Machine-learning estimates, not calculations

film of hexagonal Zr(10-11) on monoclinic As2Te3(201) by ML-r2SCAN+rVV10 (remark: this method failed a lab check: work of separation) => work per unit area to separate the interface into two free surfaces 3.3 J m-2
film of W(110) [Im-3m] on cubic GaSb(100) by ML-r2SCAN+rVV10 (remark: this method failed a lab check: work of separation) => work per unit area to separate the interface into two free surfaces 2.7 J m-2